Machine-learning estimates, not calculations

Within ML-estimated r²SCAN+rVV10, I4/m Hf5Te4 (110)/Pnma TiSi (110) is found to have a work of separation of 1.4 J/m2. Within ML-estimated r²SCAN+rVV10, Pm-3m LuPd (100)/P4/mcc TaTe4 (100) is found to have a work of separation of 2.19 J/m2. Within ML-estimated r²SCAN+rVV10, P21/c MoO2 (010)/P63/mmc Tm (0001) is found to have a work of separation of 4.1 J/m2. Within ML-estimated r²SCAN+rVV10, Pm-3m NdHg (111)/Fm-3m Au (100) is found to have a work of separation of 2.54 J/m2. Within ML-estimated r²SCAN+rVV10, Fd-3m ZrW2 (110)/P6/mmm NbB2 (10-11) is found to have a work of separation of 4.5 J/m2. Within ML-estimated r²SCAN+rVV10, Im-3m Na (110)/R-3 Ba2BiSbO6 (10-14) (remark: this method failed a lab check: work of separation) is found to have a work of separation of 1.03 J/m2. P63/mmc NiSb (10-10)/Pm-3m VIr3 (100) was studied in ML-estimated r²SCAN+rVV10, where its work of separation equals 3.22 J/m2. I4/mmm TaNi2 (110)/Cmcm La3TaO7 (110) was studied in ML-estimated r²SCAN+rVV10 (remark: this method failed a lab check: work of separation), where its work of separation equals 1.39 J/m2.